Surrogate-model predictions

surrogate DFT-HSE06 gives Te on O's site next to interstitial K in alpha-Al2O3 in R-3c an E_b for Te_O^{•} + K_i^{•} -> (Te_O–K_i)^{••} (positive if bound) of 0.01 eV.

surrogate DFT-HSE06 predicts that the Be_Zn–Al_Zn center in InGaZnO4 in P2/m (chemically ordered alloy) has an E_b for neutral defects (positive if bound) of 0.04 eV.

ML-estimated DFT-HSE06 gives the Be_i–La_Hf center in ferroelectric orthorhombic HfO2 an E_b for Fermi level at the host's own trapped hole's level (positive if bound) of -0.13 eV.

surrogate DFT-HSE06 predicts that the Re_Al–Ge_Al center in AlN has an E_b for Ge_Al^{•} + Re_Al′ -> (Ge_Al–Re_Al)^{×} (positive if bound) of 0.65 eV.

estimated DFT-HSE06 gives the Na_i–N_i center in Si an E_b for E_F at the VBM (positive if bound) of 0.16 eV.

ML-estimated DFT-HSE06 gives C on Ga's site next to interstitial Na in wurtzite GaN in P63mc an E_b for C_Ga^{•} + Na_i^{•} -> (C_Ga–Na_i)^{••} (positive if bound) of 0.24 eV.

surrogate DFT-HSE06 gives the In_Hf–F_O center in HfZrO4 in Pc (chemically ordered alloy) an E_b for F_O^{•} + In_Hf^{×} -> (F_O–In_Hf)^{•} (positive if bound) of 0.23 eV.

ML-estimated DFT-HSE06 gives the Sc_Ce–P_Ce center in ceria (CeO2) an E_b for P_Ce^{•} + Sc_Ce^{••} -> (P_Ce–Sc_Ce)^{•••} (positive if bound) of 0.64 eV.

estimated DFT-HSE06 gives P on Si's site next to Pd on C's site in 4H-SiC in P63mc an E_b for E_F at the CBM (positive if bound) of 1.86 eV.

estimated DFT-HSE06 gives the F_i–Ga_La center in hexagonal La2O3 an E_b for Ga_La′′ + F_i′ -> (Ga_La–F_i)′′′ (positive if bound) of 0.2 eV.

estimated DFT-HSE06 gives the v_B–Li_B center in cubic BN an E_b for Li_B′′ + v_B′ -> (Li_B–v_B)′′′ (positive if bound) of -0.34 eV.

surrogate DFT-HSE06 predicts that the Sc_Zr–As_O center in monoclinic ZrO2 has an E_b for As_O^{•••••} + Sc_Zr′ -> (As_O–Sc_Zr)^{••••} (positive if bound) of 1.69 eV.

ML-estimated DFT-HSE06 predicts that Al on Ge's site next to Fe on Ge's site in zinc-blende SiGe in F-43m (an ordered alloy) has an E_b for Al_Ge′ + Fe_Ge^{•} -> (Al_Ge–Fe_Ge)^{×} (positive if bound) of 0.34 eV.

ML-predicted DFT-HSE06 gives the Hf_Si–Ba_Si center in quartz (SiO2) in P3_221 an E_b for E_F at midgap (positive if bound) of 0.23 eV.

ML-estimated DFT-HSE06 gives Re on In's site next to a vacancy of O in bixbyite In2O3 in Ia-3 an E_b for Re_In^{•••} + v_O^{••} -> (Re_In–v_O)^{•••••} (positive if bound) of -1.76 eV.

ML-predicted DFT-HSE06 predicts that the O_i–O_i center in Ge has an E_b for O_i^{×} + O_i^{×} -> (O_i–O_i)^{×} (positive if bound) of 0.6 eV.

estimated DFT-HSE06 predicts that the v_Ga–Sr_Ga center in GaP has an E_b for Sr_Ga′ + v_Ga′′′ -> (Sr_Ga–v_Ga)′′′′ (positive if bound) of -0.43 eV.

ML-predicted DFT-HSE06 predicts that the W_Ga–Mg_Ga center in GaAs has an E_b for Mg_Ga′ + W_Ga^{•} -> (Mg_Ga–W_Ga)^{×} (positive if bound) of 0.35 eV.

ML-DFT-HSE06 gives the Na_In–La_In center in InP an E_b for La_In^{×} + Na_In′ -> (La_In–Na_In)′ (positive if bound) of 0.11 eV.

ML-predicted DFT-HSE06 gives the Si_i–Li_i center in sinoite (Si2N2O) an E_b for Li_i′ + Si_i^{×} -> (Li_i–Si_i)′ (positive if bound) of 3 eV.

estimated DFT-HSE06 gives P on Ti's site next to Y on Ti's site in anatase TiO2 in I41/amd an E_b for P_Ti^{•} + Y_Ti^{×} -> (P_Ti–Y_Ti)^{•} (positive if bound) of 0.39 eV.

ML-predicted DFT-HSE06 gives the H_i–Mo_Zn center in ZnO an E_b for Mo_Zn^{•••} + H_i^{•} -> (Mo_Zn–H_i)^{••••} (positive if bound) of -1.44 eV.

ML-DFT-HSE06 predicts that the v_O–Y_Hf center in HfSiO4 in I4_1/amd has an E_b for Y_Hf′ + v_O′′ -> (Y_Hf–v_O)′′′ (positive if bound) of -0.62 eV.

ML-predicted DFT-HSE06 predicts that the N_i–Cl_i center in wurtzite BeO has an E_b for Cl_i′ + N_i′ -> (Cl_i–N_i)′′ (positive if bound) of 0.84 eV.

surrogate DFT-HSE06 gives the La_Si–B_Si center in beta-Si3N4 an E_b for B_Si′ + La_Si^{×} -> (B_Si–La_Si)′ (positive if bound) of 1.11 eV.

ML-predicted DFT-HSE06 predicts that the Cl_i–Sb_W center in 2H-WSe2 in P6_3/mmc has an E_b for Sb_W′ + Cl_i^{•} -> (Sb_W–Cl_i)^{×} (positive if bound) of 0.6 eV.